Surrogate-model predictions

With ML-predicted HSE06, we obtain for P on Si's site next to interstitial Be in 3C-SiC (F-43m) a binding energy (positive if they attract) (Fermi level at the conduction band's bottom) of 0.25 eV.
Calculations on a nearest-neighbor pair of gold on the silicon site and gold substituting for silicon in diamond cubic Si with surrogate HSE06 yield a pair binding energy (Au_Si(0) + Au_Si(+1) → Au_Si–Au_Si(+1)) of 1.45 eV.
Calculations on a complex of Be replacing a Ga atom and interstitial Mn in wurtzite GaN with estimated HSE06 yield a binding energy evaluated at mid-gap of 2.06 eV.
Calculations on the nearest-neighbour pair of substitutional Fe on the Hf site and La occupying one Hf site in HfO2 (Pca21) with surrogate HSE06 yield a complex binding energy, Fe_Hf(-2) + La_Hf(-1) → Fe_Hf–La_Hf(-3) of -0.1 eV.
With surrogate HSE06, we obtain for interstitial H and the Li interstitial on neighbouring sites in alpha-Al2O3 (R-3c) a binding energy (positive if they attract) (H_i(-1) + Li_i(-1) → H_i–Li_i(-2)) of 0.26 eV.
With ML-predicted HSE06, we obtain for Cd replacing a Ga atom next to a Ga atom at an interstitial site in beta-Ga2O3 (C2/m) (remark: shallow levels aren't counted) a transition level below conduction band (+2/0) of 0.08 eV.
Calculations on a Si_O substitution next to an extra, interstitial oxygen atom in m-ZrO2 with estimated HSE06 yield a complex binding energy for total charge -2 of 1.46 eV.
Calculations on the Y-on-Zr substitution adjacent to a single Li interstitial in Hf0.5Zr0.5O2 in hafnia's polar orthorhombic form, with Hf and Zr in alternate (001) planes with estimated HSE06 (remark: shallow levels aren't counted) yield a 0/-2 charge-state transition energy above the VBM of 5.33 eV.